Surrogate-model predictions.

formula	symmetry	functional	mean electron mass [electron masses]
NiSeS	P213, no. 198	ML-r²SCAN	2.48
MgSnO2(OH)2	P21/c, no. 14	ML-r2SCAN+rVV10, without spin-orbit coupling, over all directions	0.37
Zn3TiO5	Pc, no. 7	ML-r²SCAN	0.53
Ca10NiCr9O40	I-4m2, no. 119	ML-r2SCAN+U	16.1
RbLi3SeS	P21/m	ML-r²SCAN	0.37
HgZn2Cd3Te6	Cmc21, no. 36	ML-r2SCAN+rVV10, without spin-orbit coupling, over all directions	0.093
CoNpI6	C2/m, no. 12	ML-r2SCAN+U+rVV10	8.5
praseodymium orthotantalate (PrTaO4)	C2/c, no. 15	ML-r²SCAN	1.38